According to an ML model of a dielectric-dependent hybrid + spin-orbit coupling, CaSnO3/LaAl0.5Y0.5O3 on BaSn0.75Ge0.25O3(001) (remark: this method failed a lab check) has a hole barrier from the first layer into the second of -0.69 eV.
According to an ML model of a dielectric-dependent hybrid + spin-orbit coupling, the junction between β-(Al$_{0.75}$In$_{0.25}$)$_{2}$O$_{3}$ and β-Al$_{0.75}$In$_{0.25}$GaO$_{3}$, pseudomorphic on β-Al$_{0.25}$Ga$_{1.75}$O$_{3}$(010) (remark: this method failed a lab check) has a hole barrier from the first layer into the second of -0.25 eV.
According to an ML model of a dielectric-dependent hybrid + spin-orbit coupling, the junction between β-(Al$_{0.75}$Ga$_{0.25}$)$_{2}$O$_{3}$ and β-(Al$_{0.625}$Ga$_{0.375}$)$_{2}$O$_{3}$, pseudomorphic on β-Ga$_{2}$O$_{3}$(001) (remark: this method failed a lab check) has a hole barrier from the first layer into the second of -0.08 eV.
At the ML model of a dielectric-dependent hybrid + spin-orbit coupling level, the junction between K$_{0.5}$Na$_{0.5}$TaO$_{3}$ and SrZrO$_{3}$, pseudomorphic on SrTi$_{0.5}$Ge$_{0.5}$O$_{3}$(001) (remark: this method failed a lab check) shows a hole barrier from the first layer into the second of 0.12 eV.
At the ML model of a dielectric-dependent hybrid + spin-orbit coupling level, BaSnO3/BaSn0.5Ge0.5O3 on SrZrO3(001) (remark: this method failed a lab check) shows a hole barrier from the first layer into the second of -0.45 eV.
At the ML model of a dielectric-dependent hybrid + spin-orbit coupling level, the junction between PbTiO$_{3}$ and PbHf$_{0.25}$Ge$_{0.75}$O$_{3}$, pseudomorphic on NaSbO$_{3}$(001) (remark: this method failed a lab check) shows a hole barrier from the first layer into the second of 0.41 eV.
At the ML model of a dielectric-dependent hybrid + spin-orbit coupling level, the junction between SrHf$_{0.25}$Sn$_{0.75}$O$_{3}$ and K$_{0.5}$Ag$_{0.5}$Ta$_{0.25}$Sb$_{0.75}$O$_{3}$, pseudomorphic on SrSnO$_{3}$(001) (remark: this method failed a lab check) shows a hole barrier from the first layer into the second of -0.68 eV.
According to an ML model of a dielectric-dependent hybrid + spin-orbit coupling, the junction between β-Al$_{1.25}$In$_{0.25}$Ga$_{0.5}$O$_{3}$ and β-(Al$_{0.125}$Ga$_{0.875}$)$_{2}$O$_{3}$, pseudomorphic on β-Al$_{0.5}$In$_{0.25}$Ga$_{1.25}$O$_{3}$(010) (remark: this method failed a lab check) has a hole barrier from the first layer into the second of -0.19 eV.
According to an ML model of a dielectric-dependent hybrid + spin-orbit coupling, the junction between La$_{0.5}$Bi$_{0.5}$Ga$_{0.5}$Y$_{0.5}$O$_{3}$ and PbHf$_{0.5}$Ti$_{0.5}$O$_{3}$, pseudomorphic on BaSnO$_{3}$(001) (remark: this method failed a lab check) has a hole barrier from the first layer into the second of -0.20 eV.
At the ML model of a dielectric-dependent hybrid + spin-orbit coupling level, β-Al1.25In0.25Ga0.5O3/β-Al0.75In0.25GaO3 on β-Ga2O3(001) (remark: this method failed a lab check) shows a hole barrier from the first layer into the second of -0.18 eV.
According to an ML model of a dielectric-dependent hybrid + spin-orbit coupling, the junction between BaZrO$_{3}$ and SrZr$_{0.25}$Sn$_{0.75}$O$_{3}$, pseudomorphic on SrZrO$_{3}$(001) (remark: this method failed a lab check) has a hole barrier from the first layer into the second of 0.20 eV.
At the ML model of a dielectric-dependent hybrid + spin-orbit coupling level, the junction between K$_{0.5}$Ag$_{0.5}$TaO$_{3}$ and BiInO$_{3}$, pseudomorphic on CaZrO$_{3}$(001) (remark: this method failed a lab check) shows a hole barrier from the first layer into the second of -0.59 eV.
According to an ML model of a dielectric-dependent hybrid + spin-orbit coupling, the junction between β-(Al$_{0.375}$Ga$_{0.625}$)$_{2}$O$_{3}$ and β-AlGaO$_{3}$, pseudomorphic on β-Al$_{0.5}$Ga$_{1.5}$O$_{3}$(−201) (remark: this method failed a lab check) has a hole barrier from the first layer into the second of 0.08 eV.
According to an ML model of a dielectric-dependent hybrid + spin-orbit coupling, the junction between β-Al$_{0.5}$In$_{0.25}$Ga$_{1.25}$O$_{3}$ and β-AlGaO$_{3}$, pseudomorphic on β-Al$_{1.5}$In$_{0.25}$Ga$_{0.25}$O$_{3}$(001) (remark: this method failed a lab check) has a hole barrier from the first layer into the second of 0.22 eV.
According to an ML model of a dielectric-dependent hybrid + spin-orbit coupling, the junction between La$_{0.5}$Y$_{0.5}$GaO$_{3}$ and LaAl$_{0.5}$Sc$_{0.5}$O$_{3}$, pseudomorphic on NaNbO$_{3}$(001) (remark: this method failed a lab check) has a hole barrier from the first layer into the second of -0.11 eV.
At the ML model of a dielectric-dependent hybrid + spin-orbit coupling level, the junction between PbTiO$_{3}$ and AgTaO$_{3}$, pseudomorphic on PrScO$_{3}$(001) (remark: this method failed a lab check) shows a hole barrier from the first layer into the second of 0.50 eV.
According to an ML model of a dielectric-dependent hybrid + spin-orbit coupling, the junction between YInO$_{3}$ and Ba$_{0.5}$Sr$_{0.5}$GeO$_{3}$, pseudomorphic on GdScO$_{3}$(001) (remark: this method failed a lab check) has a hole barrier from the first layer into the second of -0.03 eV.
According to an ML model of a dielectric-dependent hybrid + spin-orbit coupling, CaSnO3/Ba0.5Sr0.5HfO3 on Ba0.5Pb0.5HfO3(001) (remark: this method failed a lab check) has a hole barrier from the first layer into the second of -0.17 eV.
At the ML model of a dielectric-dependent hybrid + spin-orbit coupling level, Ca0.5Pb0.5Zr0.25Ti0.75O3/La0.5Bi0.5GaO3 on KNbO3(001) (remark: this method failed a lab check) shows a hole barrier from the first layer into the second of 0.46 eV.
At the ML model of a dielectric-dependent hybrid + spin-orbit coupling level, the junction between Ba$_{0.5}$Pb$_{0.5}$ZrO$_{3}$ and Sr$_{0.5}$Pb$_{0.5}$ZrO$_{3}$, pseudomorphic on BaHf$_{0.5}$Sn$_{0.5}$O$_{3}$(001) (remark: this method failed a lab check) shows a hole barrier from the first layer into the second of -0.27 eV.
According to an ML model of a dielectric-dependent hybrid + spin-orbit coupling, the junction between La$_{0.5}$Y$_{0.5}$ScO$_{3}$ and LaAl$_{0.75}$Y$_{0.25}$O$_{3}$, pseudomorphic on Sr$_{0.5}$Pb$_{0.5}$HfO$_{3}$(001) (remark: this method failed a lab check) has a hole barrier from the first layer into the second of -0.08 eV.
At the ML model of a dielectric-dependent hybrid + spin-orbit coupling level, the BiAl₀.₇₅Sc₀.₂₅O₃/NaSbO₃ heterojunction, strained to CaTiO₃ (001) (remark: this method failed a lab check) shows a hole barrier from the first layer into the second of 1.92 eV.
According to an ML model of a dielectric-dependent hybrid + spin-orbit coupling, the junction between SrZr$_{0.75}$Sn$_{0.25}$O$_{3}$ and KTa$_{0.25}$Nb$_{0.75}$O$_{3}$, pseudomorphic on KTa$_{0.25}$Nb$_{0.75}$O$_{3}$(001) (remark: this method failed a lab check) has a hole barrier from the first layer into the second of -0.47 eV.
At the ML model of a dielectric-dependent hybrid + spin-orbit coupling level, the NaSbO₃/BiAl₀.₅Ga₀.₅O₃ heterojunction, strained to CaHfO₃ (001) (remark: this method failed a lab check) shows a hole barrier from the first layer into the second of -1.31 eV.